ML-r²SCAN+rVV10 with HSE06 band edges predicts that Na2O(110) with a fcc Co(110) overlayer (remark: this method failed a lab check) has an n-type Schottky barrier height of 0.34 eV.

ML-r²SCAN+rVV10 with HSE06 band edges predicts that BiTaO4(010) with a Cu(111) overlayer (remark: this method failed a lab check) has an n-type Schottky barrier height of 2.05 eV.

ML-r²SCAN+rVV10 with HSE06 band edges gives NaTlO2(10-11) with a K(100) overlayer (remark: this method failed a lab check) an n-type Schottky barrier height of -0.48 eV.

ML-r²SCAN+rVV10 with HSE06 band edges gives P63/mmc Dy(10-11) on Ia-3 AgSbF6(110) (remark: this method failed a lab check; 4f levels left out) an n-type Schottky barrier height of 0.06 eV.